In addition, the ML-estimated band gap of Cu$_{0.892}$Cr$_{0.03}$Ga$_{5.473}$Se$_{7.605}$ is 1.64 eV.